# Neural-network predictions (not simulated directly)

compound, space group, case, method, remark, result
Tb3CoPd2C3, Cccm, -, ML-DFT (r2SCAN), 4f moments left out, net magnetization 0.005 T
SrIrRuO6, P312, absolute temperature 300 K, ML-r2SCAN+U, -, median phonon MFP for thermal transport 21.7 nm